A fitted model's guesses (not first-principles results).

When the (10-11) surface of PbAgSc6 (space group No. 187) is calculated with ML-r2SCAN, the work function Φ is 3.3 eV.
We ran ML-RPBE on the (1 1 2) surface of RhSrSb4 (space group No. 63) and found that its work function Φ is 3.9 eV.
We ran ML-r2SCAN+rVV10 on the (10-10) surface of ordered Ba0.5Sr0.5Cu (space group No. 187) and found that its work function Φ is 2.5 eV.
When the (11-20) surface of InAu4P10 (space group No. 160) is calculated with ML-r2SCAN, the work function Φ is 5.2 eV.
We ran ML-r2SCAN+rVV10 on the (0 1 0) surface of AgNi3As3 (space group No. 59) and found that its work function Φ is 4.8 eV.
We ran ML-PBEsol on the (0 1 0) surface of Zr5Ge4 (space group No. 62) and found that its work function Φ is 4.8 eV.
We ran ML-r2SCAN on the (1 0 0) surface of GaNi2Hf2 (space group No. 15) and found that its work function Φ is 4.0 eV.
We ran ML-r2SCAN on the (1 0 -1) surface of Zn3Au2Pt (space group No. 15) and found that its work function Φ is 4.6 eV.
When the (0 0 1) surface of GaAuPd2 (space group No. 8) is calculated with ML-r2SCAN, the work function Φ is 4.8 eV.
When the (0 0 1) surface of BiPd14Cr (space group No. 123) is calculated with ML-r2SCAN, the work function Φ is 4.5 eV.
We ran ML-r2SCAN on the (211) surface of CdPt3O4 (space group Pm-3n) and found that its work function Φ is 5.4 eV.
When the (2 1 1) surface of C15 Cu2Mg is calculated with ML-r2SCAN, the work function Φ is 4.1 eV.